Surrogate-model predictions

Ca on Ga's site next to Y on Ga's site in wurtzite GaN was studied in ML-estimated HSE06, where its fixed-charge binding energy for Ca_Ga(+1) + Y_Ga(0) → Ca_Ga–Y_Ga(+1) equals 0.07 eV.
The Ga_O-In_Zr pair in Hf0.5Zr0.5O2 in hafnia's polar orthorhombic form, with Hf and Zr in alternate (001) planes was studied in ML-HSE06, where its binding energy for E_F pinned at mid-gap equals 1.16 eV.
Within surrogate HSE06, a Cl atom at an interstitial site beside a Sn vacancy in cassiterite (SnO2) is found to have a binding energy at E_F = the valence band's top of 2.51 eV.
Within ML-estimated HSE06, the Ba_Hf-Mo_Hf complex in ferroelectric orthorhombic HfO2 is found to have a binding energy (positive if they attract) (between neutral defects) of 4.12 eV.
The Mo-on-In substitution adjacent to Li occupying one In site in bixbyite In2O3 was studied in ML-estimated HSE06, where its equilibrium binding energy at mid-gap equals 2.64 eV.
P on O's site next to a vacancy of O in wurtzite ZnO (P63mc) was studied in ML-estimated HSE06, where its fixed-charge binding energy (q = +1) equals 1.29 eV.
Within ML-HSE06, the nearest-neighbour configuration of an extra K atom between lattice sites and the Ge-on-Al substitution in wurtzite AlN (P63mc) is found to have a complex binding energy, Ge_Al(-1) + K_i(+1) → Ge_Al–K_i(0) of 1.15 eV.
Mg on Al's site next to Zr on Al's site in theta-Al2O3 was studied in estimated HSE06, where its binding energy (positive if they attract) (Mg_Al(-1) + Zr_Al(-1) → Mg_Al–Zr_Al(-2)) equals -0.28 eV.